YScZrO5 (space group Cmce) | ML-DFT-r2SCAN | mean linear thermal expansion at 300 K: 4.4 ppm/K
tetragonal Ti8Pt3Zn intermetallic (space group P4/mmm) | ML-DFT-r2SCAN | bulk modulus: 161 GPa
orthorhombic Ti6Ir5Mg2 intermetallic (space group Pmmm), (001) face | ML-RPBE | adsorption energy of Cl by RPBE: -1.79 eV
BiNb/amorphous HfO2 | ML-DFT-r2SCAN (remark: a learned potential made the glass) | unrelaxed work of separation: 0.23 J/m²